Approximate values from a learned model:

CdGeO3 (cadmium metagermanate) (space group R3c), germanium–cadmium anti-site defect pair, charge: 0
functional: ML-r2SCAN
ΔE for site exchange of a nearby atom pair: 1.75 eV

MnP (manganese phosphide) (space group Cmcm), phosphorus–manganese anti-site defect pair, charge: 0
functional: ML-r2SCAN
ΔE for site exchange of a nearby atom pair: 3.94 eV

Nb7Re (space group I4/mmm), rhenium–niobium anti-site defect pair, charge: 0
functional: ML-r2SCAN
ΔE for site exchange of a nearby atom pair: -0.09 eV

YZnSn (space group P6_3/mmc), tin–zinc anti-site defect pair, charge: 0
functional: ML-r2SCAN
ΔE for site exchange of a nearby atom pair: 1.33 eV

Li6Ca2SnS6 (space group R-3), Sn and Ca on each other's sites, charge: 0
functional: ML-r2SCAN
ΔE for site exchange of a nearby atom pair: 1.34 eV

SrYAgS3 (space group P21/m), S and Ag on each other's sites, charge: 0
functional: ML-r2SCAN+rVV10
ΔE for site exchange of a nearby atom pair: 3.16 eV

SrAg3 (space group Fm-3m), Sr and Ag on each other's sites, charge: 0
functional: ML-r2SCAN
ΔE for site exchange of a nearby atom pair: 1.20 eV

Sr3Ga3Ge2SbO14 (space group P321), gallium–germanium anti-site defect pair, charge: 0
functional: ML-r2SCAN
ΔE for site exchange of a nearby atom pair: 0.84 eV

SrCa2LaSc2Ir2Rh (space group P4/mmm), calcium–strontium anti-site defect pair, charge: 0
functional: ML-r2SCAN
ΔE for site exchange of a nearby atom pair: -0.09 eV

PdCu3 (space group Pm-3m), Cu and Pd on each other's sites, charge: 0
functional: ML-r2SCAN
ΔE for site exchange of a nearby atom pair: 0.24 eV

GdMgGaO4 (space group Pnma), oxygen–magnesium anti-site defect pair, charge: 0
functional: ML-r2SCAN
ΔE for site exchange of a nearby atom pair: 7.63 eV

Y2Rh5B4 (space group Fmmm), B and Rh on each other's sites, charge: 0
functional: ML-r2SCAN
ΔE for site exchange of a nearby atom pair: 2.52 eV

LaPt2Ge (space group R-3m), platinum–germanium anti-site defect pair, charge: 0
functional: ML-r2SCAN
ΔE for site exchange of a nearby atom pair: 1.28 eV

SrLaAl3O7 (space group Cmm2), La and Sr on each other's sites, charge: 0
functional: ML-r2SCAN
ΔE for site exchange of a nearby atom pair: 0.07 eV

Ba3Mg3Zn4Ge8 (space group C2/m), zinc–germanium anti-site defect pair, charge: 0
functional: ML-r2SCAN
ΔE for site exchange of a nearby atom pair: 0.39 eV

Ti3CN2 (space group Immm), C and N on each other's sites, charge: 0
functional: ML-r2SCAN
ΔE for site exchange of a nearby atom pair: 0.04 eV

ZrTe2O8 (space group C2/m), tellurium–zirconium anti-site defect pair, charge: 0
functional: ML-r2SCAN+rVV10
ΔE for site exchange of a nearby atom pair: 1.13 eV

Ac6Sc3Ni23Ge2 (space group Fm-3m), Ni and Sc on each other's sites, charge: 0
functional: ML-r2SCAN
ΔE for site exchange of a nearby atom pair: 1.60 eV

Sn2SeS (space group P2/m), S and Sn on each other's sites, charge: 0
functional: ML-r2SCAN+rVV10
ΔE for site exchange of a nearby atom pair: 2.77 eV

Sr3Pt4As4 (space group Pmmm), strontium–platinum anti-site defect pair, charge: 0
functional: ML-r2SCAN
ΔE for site exchange of a nearby atom pair: 3.30 eV

HfTaAg (space group P4/nmm), Hf and Ag on each other's sites, charge: 0
functional: ML-r2SCAN
ΔE for site exchange of a nearby atom pair: 1.60 eV

Pd2TiTe3 (space group P2_1/m), tellurium–palladium anti-site defect pair, charge: 0
functional: ML-r2SCAN
ΔE for site exchange of a nearby atom pair: 1.83 eV

La3AuGeS7 (space group P6_3), gold–germanium anti-site defect pair, charge: 0
functional: ML-r2SCAN
ΔE for site exchange of a nearby atom pair: 2.88 eV

HfCo (space group Pm-3m), Co and Hf on each other's sites, charge: 0
functional: ML-r2SCAN
ΔE for site exchange of a nearby atom pair: 3.56 eV

OsRuSe (space group P2_1/c), osmium–ruthenium anti-site defect pair, charge: 0
functional: ML-r2SCAN
ΔE for site exchange of a nearby atom pair: 0.24 eV

Lu3AlO6 (space group R-3), aluminum–lutetium anti-site defect pair, charge: 0
functional: ML-r2SCAN
ΔE for site exchange of a nearby atom pair: 2.21 eV

ScNb2Al (space group P4/mmm), Sc and Al on each other's sites, charge: 0
functional: ML-r2SCAN
ΔE for site exchange of a nearby atom pair: 0.84 eV

AlRuAs (space group P-62m), arsenic–ruthenium anti-site defect pair, charge: 0
functional: ML-r2SCAN
ΔE for site exchange of a nearby atom pair: 2.51 eV

Sr5Sb2As (space group Pnma), strontium–antimony anti-site defect pair, charge: 0
functional: ML-r2SCAN+rVV10
ΔE for site exchange of a nearby atom pair: 4.66 eV

BiScUO6 (space group P-31c), uranium–bismuth anti-site defect pair, charge: 0
functional: ML-r2SCAN
ΔE for site exchange of a nearby atom pair: 1.60 eV

Ag2ZnSnS4 (silver zinc tin sulfide) (space group C222_1), zinc–tin anti-site defect pair, charge: 0
functional: ML-r2SCAN+rVV10
ΔE for site exchange of a nearby atom pair: 0.89 eV

AcYO3 (space group Pnma), actinium–yttrium anti-site defect pair, charge: 0
functional: ML-r2SCAN
ΔE for site exchange of a nearby atom pair: 1.77 eV